Machine-learning estimates, not calculations

diamond cubic Si (Fd-3m), Ti on Si's site next to interstitial N | ML-predicted HSE06 (remark: shallow levels aren't counted) | (0/1+) thermodynamic transition level above the valence band edge: 0.54 eV
zinc-blende GaP (F-43m), Be on Ga's site next to a vacancy of P | ML-estimated HSE06 (remark: shallow levels aren't counted) | (1-/0) thermodynamic transition level above the valence band edge: 1.66 eV
monoclinic hafnium oxide (P21/c, no. 14), O–Ba complex (O(i)–Ba(Hf)) | estimated HSE06 (remark: shallow levels aren't counted) | (2-/0) thermodynamic transition level above the valence band edge: 1.88 eV
wurtzite GaN (P63mc), C on Ga's site next to Y on Ga's site | surrogate HSE06 (remark: shallow levels aren't counted) | (0/1+) thermodynamic transition level above the valence band edge: 3.04 eV
beta-silicon nitride (P63/m, no. 176), Te–C complex (Te(N)–C(N)) | ML-HSE06 (remark: shallow levels aren't counted) | (2-/0) thermodynamic transition level above the valence band edge: 5.12 eV
magnesium oxide (MgO) (Fm-3m, no. 225), Fe–Ti complex (Fe(i)–Ti(Mg)) | ML-HSE06 (remark: shallow levels aren't counted) | (2+/3+) thermodynamic transition level above the valence band edge: 2.4 eV
low quartz (silica), N–Ga complex (N(i)–Ga(O)) | surrogate HSE06 (remark: shallow levels aren't counted) | (1+/2+) thermodynamic transition level above the valence band edge: 2.37 eV
HfZrO4 (Pc), interstitial Cr next to interstitial O, an ordered alloy | surrogate HSE06 (remark: shallow levels aren't counted) | (0/1+) thermodynamic transition level above the valence band edge: 2.62 eV
β-gallium oxide, Mg–Cd complex (Mg(Ga)–Cd(Ga)) | ML-predicted HSE06 (remark: shallow levels aren't counted) | (0/1+) thermodynamic transition level above the valence band edge: 0.56 eV
wurtzite aluminum nitride, O–Mo complex (O(i)–Mo(Al)) | ML-estimated HSE06 (remark: shallow levels aren't counted) | (0/1+) thermodynamic transition level above the valence band edge: 2.19 eV
diamond-cubic Ge (Fd-3m), interstitial Cr next to interstitial Cu | surrogate HSE06 (remark: shallow levels aren't counted) | (1+/2+) thermodynamic transition level above the valence band edge: 0.31 eV
theta-alumina, Cr–Ca complex (Cr(i)–Ca(Al)) | ML-HSE06 (remark: shallow levels aren't counted) | (1-/0) thermodynamic transition level above the valence band edge: 5.37 eV
3C-silicon carbide, Sb–Ag complex (Sb(C)–Ag(C)) | ML-estimated HSE06 (remark: shallow levels aren't counted) | (2-/1-) thermodynamic transition level above the valence band edge: 1.88 eV
bixbyite indium oxide (Ia-3, no. 206), W–As complex (W(In)–As(In)) | ML-HSE06 (remark: shallow levels aren't counted) | (3+/5+) thermodynamic transition level above the valence band edge: 1.24 eV
wurtzite zinc oxide, Sn–Br complex (Sn(Zn)–Br(O)) | surrogate HSE06 (remark: shallow levels aren't counted) | (2+/3+) thermodynamic transition level above the valence band edge: 1.98 eV
rutile SnO2 (P42/mnm), Li on Sn's site next to a vacancy of O | surrogate HSE06 (remark: shallow levels aren't counted) | (0/1+) thermodynamic transition level above the valence band edge: 0.62 eV
monoclinic ZrO2 (P21/c), Na on Zr's site next to Y on Zr's site | ML-estimated HSE06 (remark: shallow levels aren't counted) | (4-/2-) thermodynamic transition level above the valence band edge: 1.96 eV
zinc blende gallium arsenide (F-43m, no. 216), vacancy–Ge complex (V(As)–Ge(Ga)) | ML-predicted HSE06 (remark: shallow levels aren't counted) | (0/2+) thermodynamic transition level above the valence band edge: 0.52 eV
carbon (C) (Fd-3m, no. 227), Si–B complex (Si(C)–B(C)) | ML-predicted HSE06 (remark: shallow levels aren't counted) | (1-/0) thermodynamic transition level above the valence band edge: 1.66 eV
wurtzite BeO (P63mc), Y on Be's site next to a vacancy of O | ML-HSE06 (remark: shallow levels aren't counted) | (2+/3+) thermodynamic transition level above the valence band edge: 2.99 eV
cubic Y2O3 (Ia-3), Sc on Y's site next to Si on Y's site | ML-HSE06 (remark: shallow levels aren't counted) | (1-/1+) thermodynamic transition level above the valence band edge: 4.72 eV
h-boron nitride (P63/mmc, no. 194), K–S complex (K(i)–S(N)) | ML-predicted HSE06 (remark: shallow levels aren't counted) | (0/1+) thermodynamic transition level above the valence band edge: 3.66 eV
IGZO (InGaZnO4) (P2/m, no. 10), Sr–Al complex (Sr(Ga)–Al(Ga)), ordered alloy | estimated HSE06 (remark: shallow levels aren't counted) | (0/1+) thermodynamic transition level above the valence band edge: 0.42 eV